Ca6P5 [C2/m] was studied in ML-r2SCAN, where its C33 equals 86 GPa.

N-apatite (Gd5NO12Si3) was studied in ML-r²SCAN shifted to the HSE06 gap, where its limiting efficiency of a 0.5-micrometre-thick solar cell based on the direct absorption spectrum equals 0 %.